# Neural-network predictions for known or invented materials (not first-principles results)

β-Mo2N(001)/cubic NdB6(111) was studied in ML-r²SCAN+rVV10 (remark: this method failed a lab check), where its ideal work of separation equals 2.4 J m-2.
orthorhombic InGaN2(100) [wurtzite (11-20)]/trigonal CaI2(0001) was studied in ML-r²SCAN+rVV10 (remark: this method failed a lab check), where its ideal work of separation equals 0.3 J m-2.